Estimated by a model fitted to DFT

formula & theory & remark & work of separation [J/m²] \\
\hline
Ti$_{3}$B$_{4}$ (001)/GaSb (110) & surrogate r2SCAN+rVV10 & this method failed a lab check: work of separation & 2.15 \\
HfIr$_{3}$ (110)/PdTe (10$\bar{1}$1) & surrogate r2SCAN+rVV10 & - & 3.09 \\
V (100)/InN (10$\bar{1}$0) & surrogate r2SCAN+rVV10 & this method failed a lab check: work of separation & 3.41 \\
Fd-3m Fe3O4(111) on Fm-3m Ag(111) & surrogate r2SCAN+rVV10 & - & 1.38 \\